| Crystal | Symmetry | Case | Theory | Remark | Result |
|---|---|---|---|---|---|
| monolayer h-BN/Sc(10-10) interface | - | - | ML-r2SCAN+rVV10 with HSE06 band edges | this method failed a lab check | n-type barrier height 1.56 eV |
| rhombohedral MoS2(0001)/RuP2(010) heterostructure | - | - | ML-r2SCAN+rVV10 with HSE06 band edges | - | valence band lineup (MoS2 measured from RuP2) 0.43 eV |
| CsAlH4P4O14 | P-1 | - | ML-r2SCAN+rVV10 | - | hole effective mass mh* 10.2 m_e |
| SrLa4Ti6Ge2Ru | C2/m | - | ML-r²SCAN | - | plasma frequency ωp 1.64 eV |
| CsGeSe2 | C2/m | - | ML-DD-RSH-CAM with spin-orbit coupling | - | predicted bandgap energy 3.17 eV |
| Cs2ZrAlAg7S8 | P-1 | interstitial S | ML-HSE06 | further charges may be stable | (+/0) CTL above the VBM 0.24 eV |
| SrO(100)/SiGe(110) heterostructure, fit 2 | - | - | ML-r2SCAN+rVV10 with HSE06 band edges | - | valence band lineup (SrO measured from SiGe) -2.23 eV |
| Ag3NbSe2S2 | Cmm2 | H(i) | ML-r2SCAN+rVV10 with HSE06 band edges | further charges may be stable | (+/0) CTL above the VBM 0.99 eV |
| Ca2TiO4 | P2_1/c | - | ML-HSE06 | - | formation energy from the elements -3.19 eV atom⁻¹ |
| Be2In3Si9As13 | P2_1/c | Cr(As), at the chemical potential limit most favorable to the defect | ML-r2SCAN with HSE06 band edges | further charges may be stable | defect formation energy at mid-gap 2.17 eV |
| ZnGa2SiGeN6 | P63 | (11-21) surface | ML-r2SCAN+rVV10 | - | surface energy σ 2.18 J m-2 |
| a-SiO2/(Ag,Nb)Ox/a-HfO2 (Ag:Nb = 50:50 in the interlayer) | - | - | ML-r²SCAN | a learned potential made the glass; this method failed a lab check; the HfO2 is largely crystalline | Vth change -0.636 V |
| Si10C9 | C222 | - | ML-r2SCANh | - | ε_inf 6.76 |
| Sc3Se2S | Immm | (121) facet | ML-r²SCAN | - | work function Φ 2.93 eV |
| Al0.125Ga0.875Sb–Cd0.75Mg0.25S0.5Se0.5 heterointerface (substrate: GaAs0.0625Sb0.9375(001)) | - | - | ML-HSE06 with spin–orbit coupling | this method failed a lab check | conduction band lineup (Cd0.75Mg0.25S0.5Se0.5 measured from Al0.125Ga0.875Sb) -0.53 eV |
| Sc3Cu2Zn3 | P-62m | (11-21) facet | an ML model of the study of adsorption in HSE06 (starting from r2SCAN's structures) | - | HSE06 adsorption energy of CO -2.05 eV |